Machine-learning estimates, not calculations

bixbyite In2O3, migration of the Ga_{In}–V_{In} pair, q=-3 / ML-predicted HSE06 hybrid DFT / migration barrier 2.14 eV
θ-Al2O3, interstitial C diffusion, q=+2 / estimated r2SCAN meta-GGA / migration barrier 1.12 eV